crystal & symmetry & system & theory & remark & VBM depth below vacuum [eV] \\
\hline
FeTi2(PO4)3 & R-3c & (11-26) surface, from the bulk band edges & ML-r2SCAN meta-GGA & - & 4.70 \\
CsTmCdS$_3$ & Cmcm & (010) surface, from the bulk band edges & ML-r²SCAN+rVV10 & 4f levels left out & 3.28 \\